Read every value below as a machine-learned estimate of what the stated method would give, not as a calculation or measurement. Some random noise has been added.

When beryllium at the germanium position next to the fluorine interstitial in zinc-blende SiGe (alloy with ordered site occupancy) is treated with surrogate DFT-HSE06, the binding energy E_b for neutral pair from neutral constituents (isolated defects minus complex) is 1.65 eV.
Turning to a substitutional iron atom adjacent to a vanadium interstitial in Ge, the surrogate DFT-HSE06 E_bind for neutral pair from neutral constituents (positive = bound) amounts to 2.8 eV.
For the binding energy (positive if they attract) (between neutral defects) for the Mg–C complex (Mg_{Si}–C_{i}) in zinc-blende Si0.5Ge0.5 (ordered mixed crystal), the surrogate DFT-HSE06 value is 1.30 eV.
The surrogate DFT-r2SCAN number for the interfacial dopant segregation energy of one B atom in an interstitial position at the SiGe(110) face beneath a layer of CoSi (remark: an idealized interface) is about -3.23 eV.
For reference, the surrogate DFT-r2SCAN work of separation after relaxation for TiN(001) on polar orthorhombic hafnia-structured ZrO₂(210) with 8.6e14 atoms/cm² of O trapped beneath the film (remark: not checked against measurements) is 0.7 J/m2.
For platinum at an interstitial site complexed with substitutional boron in diamond-cubic Ge, surrogate DFT-HSE06 gives the binding energy Eb (neutral pair from neutral constituents, positive if bound) as about 1.26 eV.
In the surrogate DFT-HSE06 description of the vacancy-centred Te2AsV cluster in diamond cubic Si (Fd-3m) (remark: all defects neutral), the total vacancy-dopant binding energy is 7.5 eV.
Within surrogate DFT-r2SCAN, the segregation energy (energy change on moving the dopant from inside the semiconductor to its most stable interface site) for the O_i defect at the a-La₀.₉Ga₀.₁O₁.₅/SiGe(100) interface (remark: an idealized interface; a learned potential made the glass) comes to -0.3 eV.
We consider an interface between Yb₃Ge₅ and Si(111) containing interstitial Pd (remark: an idealized interface), for which the surrogate DFT-r2SCAN segregation energy (dopant energy at the best interface site minus that inside the semiconductor) is -0.3 eV.
Note that the surrogate DFT-HSE06 binding energy (positive if they attract) (between neutral defects) for Na in an interstitial position adjacent to Cu in an interstitial position in h-boron nitride is 1.4 eV.
Applied to Be on a host lattice site at the plane of contact between LaSe and Si(111) (remark: an idealized interface), surrogate DFT-r2SCAN gives the segregation energy as -1.52 eV.
Q: What is the surrogate DFT-r2SCAN relaxed work of separation (impurity left on the energetically preferred surface) for Mo(110) on ZrN(110) with 4.5 atoms of Si per square nanometre where the two meet (remark: not checked against measurements)? A: 3.0 J/m2.
Note that the surrogate DFT-HSE06 binding energy of the complex (neutral pair from neutral constituents, energy cost of separating the pair) for a bismuth–carbon defect pair (Bi_Ge–C_Ge) in zinc-blende SiGe (ordered alloy structure) is about 0.3 eV.
